# Values estimated by a neural network for materials that may not exist

With ML-DFT (r2SCAN), we obtain for Te$_5$Er$_3$S$_8$ in P$\bar{6}$ (remark: 4f levels left out) a predicted band gap of 0.00 eV.
Calculations on RbNiO$_2$ in P$\bar{1}$ with ML-r²SCAN+U yield a predicted band gap of 1.50 eV.
Calculations on Sc$_3$SiO$_2$ in P6$_3$22 with ML-DFT (r2SCAN) yield a predicted band gap of 0.00 eV.
With ML-r²SCAN+rVV10, we obtain for Hg2Cd2BaS5 in I-4m2 a predicted band gap of 0.87 eV.